Compound & Space group & Theory & Spectral position of the reflectivity minimum [nm] \\
\hline
molybdenum palladium silicide MoPdSi & #62 & ML-r2SCAN meta-GGA & 502 \\
ZrInPd2 & P4/mmm & ML-r2SCAN meta-GGA & 454 \\
Lu5Si9Pd4 & #193 & ML-r2SCAN meta-GGA & 529 \\
La-In-Cu-Sn compound La2InCuSn4 & #129 & ML-r2SCAN meta-GGA & 509 \\
copper rhodium telluride CuRh3Te6 & #146 & ML-r2SCAN meta-GGA & 675 \\
palladium platinum antimonide PdPt6Sb & #123 & ML-r2SCAN meta-GGA & 552 \\
BiO & Fm-3m & ML-r2SCAN+U & 489 \\
Y-Cu-Sn compound Y2Cu2Sn & #127 & ML-r2SCAN meta-GGA & 531 \\
Hf6Ge2Bi & P21/c & ML-r2SCAN meta-GGA & 461 \\
Mg6Al3Si3Ir9Ru2 & P63/mmc & ML-r2SCAN meta-GGA & 546 \\
Ca4NiLi3 & Pca21 & ML-r2SCAN meta-GGA & 516 \\
La2Pt3Ga & Fmmm & ML-r2SCAN meta-GGA & 568 \\
hafnium ruthenium platinum germanide HfRuPtGe & #119 & ML-r2SCAN meta-GGA & 532 \\
Sc-Ni-Ga compound ScNiGa2 & #63 & ML-r2SCAN meta-GGA & 422 \\
Sc3Ni3Ge2Si & Cm & ML-r2SCAN meta-GGA & 499 \\
Lu3Ni3Ge2Si & #189 & ML-r2SCAN meta-GGA & 464 \\
CaSnTe2F & #129 & ML-r2SCAN+rVV10 & 552 \\
YNbMo2 & P4/mmm & ML-r2SCAN meta-GGA & 455 \\
Sr-Zn-In-Al compound SrZn2InAl & #107 & ML-r2SCAN meta-GGA & 579 \\
strontium indium germanide Sr2In3Ge & #8 & ML-r2SCAN meta-GGA & 655 \\
yttrium beryllium telluride Y6Be23Te & #225 & ML-r2SCAN meta-GGA & 520 \\
Ba2Ca3AgGe10Mo9 & #10 & ML-r2SCAN meta-GGA & 560 \\
Mn-Zn-Ni-Au compound MnZn3Ni3Au6 & #8 & ML-r2SCAN meta-GGA & 522 \\
Y2RuPt & P4/mmm & ML-r2SCAN meta-GGA & 417 \\